Estimates, from a fitted model

Does anyone have the ML-estimated energy gap of LiSbWO6 handy?
It's 3.5 electron-volts. Does anyone have the ML-estimated energy gap of Zn2MgMoO6 handy?
It's 3.7 electron-volts. Does anyone have the ML-estimated energy gap of Sc2Se3 handy?
It's 1.4 electron-volts. Does anyone have the ML-estimated Debye temperature θ_D of YbPPt3 handy?
It's 264 K.